Y3TeSe3 (P2_1/m, #11) by ML-r2SCAN+rVV10 → plasma frequency 2.64 eV
Cu2Sr2Ba (P4/mbm, #127) by ML-DFT-r2SCAN → plasma frequency 2.27 eV